To the reader: each result here is what a machine-learned model estimates the named functional would give, not a calculation or measurement. Some random noise has been added.

At the ML-r2SCAN+rVV10 level, the relaxed separation energy per unit area for Ir(111)/TiN(110) (rock salt structure) with 2.4e14 atoms/cm² of carbon between film and substrate (remark: this method has passed no lab check, and failed one on pairs that react) is 3.24 J m-2.
For Na(110) on TaN-ended TaN(0001) (ε-TaN structure) with magnesium at 8.6 atoms per nm² between them (remark: this method has passed no lab check, and failed one on pairs that react), ML-r2SCAN+rVV10 gives the relaxed separation energy per unit area as 1.4 J m-2.
If ML-r2SCAN meta-GGA is used for an interface holding boron at 4.3 atoms per nm² between Au(111) and BaSO$_4$(100) (baryte structure) (remark: not checked against measurements), the resulting relaxed interfacial work of separation is about 0.47 J m-2.
At the ML-r2SCAN meta-GGA level, the interfacial work of separation for a layer of Pt(111) on a substrate of PtCoO$_2$(01-12) (delafossite structure) with 5.8 atoms/nm² of titanium sandwiched between them (remark: not checked against measurements) is about 2.4 J m-2.
